Machine-learning estimates, not calculations

According to ML-predicted r²SCAN+rVV10, Cd (0001) on a Ta2C (01−11) substrate (remark: this method has passed no lab check, and failed one on pairs that react) has a work of separation of 2.03 J/m².
According to ML-predicted r²SCAN+rVV10, the cubic ZnS (100)/cubic Cs2TeCl6 (100) interface has a work of separation of 0.26 J/m².
At the ML-predicted r²SCAN+rVV10 level, P4/mmm PdHg(101) on I4/mcm Ta5Si3(110) shows a work of separation of 3.18 J/m².
According to ML-predicted r²SCAN+rVV10, the tetragonal Ag2ZnSnS4 (001)/tetragonal ZrO2 (001) interface has a work of separation of 0.38 J/m².
According to ML-predicted r²SCAN+rVV10, the tetragonal Mo3B2 (100)/cubic Co2FeAl (110) interface has a work of separation of 4.46 J/m².
According to ML-predicted r²SCAN+rVV10, the tetragonal Ca4P2O (001)/tetragonal SrS2 (001) interface has a work of separation of 1.08 J/m².
At the ML-predicted r²SCAN+rVV10 level, the cubic Co2FeAl (111)/orthorhombic Sr2Sn (101) interface (remark: this method failed a lab check: work of separation) shows a work of separation of 2.43 J/m².
According to ML-predicted r²SCAN+rVV10, the hexagonal ZnO (10-10)/tetragonal Ba2OTe (001) interface has a work of separation of 1.15 J/m².
According to ML-predicted r²SCAN+rVV10, Pm-3m ErMg(110) on Ia-3 Ho2O3(110) (remark: this method failed a lab check: work of separation) has a work of separation of 2.36 J/m².
According to ML-predicted r²SCAN+rVV10, the tetragonal CuAl2 (211)/trigonal Rb2PtC2 (10-10) interface (remark: this method failed a lab check: work of separation) has a work of separation of 0.42 J/m².
According to ML-predicted r²SCAN+rVV10, I-42d AgGaTe2(110) on Fm-3m KCl(110) has a work of separation of 0.43 J/m².
According to ML-predicted r²SCAN+rVV10, the tetragonal CaGeN2 (110)/4H SiC (10-10) interface has a work of separation of 2.16 J/m².
At the ML-predicted r²SCAN+rVV10 level, the rhombohedral NaNO3 (0001)/rhombohedral CaPdF6 (01-12) interface shows a work of separation of 0.52 J/m².
At the ML-predicted r²SCAN+rVV10 level, Ga(010) on RhSi(001) (FeSi structure) (remark: this method has passed no lab check, and failed one on pairs that react) shows a work of separation of 2.16 J/m².
At the ML-predicted r²SCAN+rVV10 level, the cubic Sc3InN (100)/cubic TiTc (110) interface shows a work of separation of 3.42 J/m².
At the ML-predicted r²SCAN+rVV10 level, the cubic Au (111)/orthorhombic ZrPtGe (100) interface shows a work of separation of 3.42 J/m².
At the ML-predicted r²SCAN+rVV10 level, the cubic Nb3Te (100)/cubic Nb3Pt (110) interface shows a work of separation of 4.53 J/m².
At the ML-predicted r²SCAN+rVV10 level, the cubic NdMg2 (111)/rhombohedral SmSI (0001) interface (remark: this method failed a lab check: work of separation) shows a work of separation of 0.74 J/m².
According to ML-predicted r²SCAN+rVV10, the tetragonal Hf2Ge (112)/hexagonal Hf (0001) interface has a work of separation of 4.13 J/m².
According to ML-predicted r²SCAN+rVV10, the rhombohedral IrF3 (10-14)/trigonal CdAs2O6 (10-12) interface has a work of separation of 1.61 J/m².
According to ML-predicted r²SCAN+rVV10, the cubic Na (110)/cubic CuI (100) interface (remark: this method failed a lab check: work of separation) has a work of separation of 0.38 J/m².
According to ML-predicted r²SCAN+rVV10, Fd-3m HfMo2(111) on I4122 CdAs2(100) (remark: this method failed a lab check: work of separation) has a work of separation of 3.34 J/m².
At the ML-predicted r²SCAN+rVV10 level, the hexagonal MnBi (10-10)/orthorhombic Zn2SnO4 (100) [spinel (110)] interface (remark: this method failed a lab check: work of separation) shows a work of separation of 1.79 J/m².
At the ML-predicted r²SCAN+rVV10 level, the cubic ThP (100)/cubic LaS (100) interface shows a work of separation of 1.93 J/m².
At the ML-predicted r²SCAN+rVV10 level, the orthorhombic PdSi (111)/hexagonal WC (10-10) interface shows a work of separation of 3.1 J/m².
According to ML-predicted r²SCAN+rVV10, the orthorhombic Pt2Ge3 (100)/rhombohedral LiPb (11-20) interface has a work of separation of 1.74 J/m².
According to ML-predicted r²SCAN+rVV10, the hexagonal LiPd (0001)/tetragonal AgInSe2 (110) interface (remark: this method failed a lab check: work of separation) has a work of separation of 1.62 J/m².
At the ML-predicted r²SCAN+rVV10 level, the cubic MgCu2 (110)/cubic HfRu (110) interface shows a work of separation of 3.34 J/m².
According to ML-predicted r²SCAN+rVV10, Fd-3m Fe3O4(111) on P-3m1 HfSe2(0001) (remark: this method failed a lab check: work of separation) has a work of separation of 0.66 J/m².
According to ML-predicted r²SCAN+rVV10, the tetragonal Mo2N (101)/hexagonal Re (10-10) interface has a work of separation of 6.25 J/m².
According to ML-predicted r²SCAN+rVV10, the cubic Au (110)/tetragonal CaCrO4 (100) interface (remark: this method failed a lab check: work of separation) has a work of separation of 0.65 J/m².
According to ML-predicted r²SCAN+rVV10, the cubic GaAs (100)/tetragonal SrHCl (001) interface has a work of separation of 0.51 J/m².